BaZrCuPd (Pmma, no. 51) by ML-r2SCAN+rVV10 -> bare plasma frequency ω_pl 3.17 eV
Ba₄AlSb₃As₇ (Amm2, no. 38) by ML-r2SCAN+rVV10 -> bare plasma frequency ω_pl 2.82 eV
MgAu₂ (I4/mmm, no. 139) by ML-r2SCAN -> bare plasma frequency ω_pl 8.09 eV
ordered Zr₀.₅Ti₀.₅Te₂ (P3̄m1, no. 164) by ML-r2SCAN -> bare plasma frequency ω_pl 2.12 eV